| compound | method | remark | separation work [J/m2] |
|---|---|---|---|
| K(110) on ZnTiO3(10−14) (ilmenite structure) | ML-r²SCAN+rVV10 | this method failed a lab check | 0.84 |
| wurtzite-structured BeO (10$\bar{1}$0) with a Tl (0001) overlayer | ML-r²SCAN+rVV10 | this method failed a lab check | 0.37 |
| fluorite-structured ThO$_2$ (111) with a Ca (111) overlayer | ML-r²SCAN+rVV10 | this method failed a lab check | 0.77 |
| Ti(0001) on WC-ended W2C(110) (ζ-Fe2N structure) | ML-r²SCAN+rVV10 | this method failed a lab check | 5.62 |